These calculated values have been blurred a little, so none is exact

Crystal; Symmetry; System; Functional; Remark; Result
2H-aluminum nitride; -; B_Al–Li_Al complex; approximate HSE06 hybrid DFT; -; (-2/-1) CTL above the VBM 2.2 eV
α-quartz silica; P3₂21; Ga_Si–Sn_Si complex; approximate HSE06 hybrid DFT; the host may rearrange around Ga_Si–Sn_Si(+1); (0/+1) CTL above the VBM 0.7 eV
β-gallium oxide; C2/m; C_O–In_Ga complex; approximate HSE06 hybrid DFT; C_O–In_Ga(+4) may not be converged; (+3/+4) CTL above the VBM 2.32 eV
monoclinic HfO2; P21/c; Lu on Hf's site next to Sc on Hf's site; approximate HSE06 hybrid DFT; -; binding energy for (Lu_Hf-Sc_Hf) (q = -2) from Lu_Hf (q = -1) + Sc_Hf (q = -1) (positive means attraction) -0.14 eV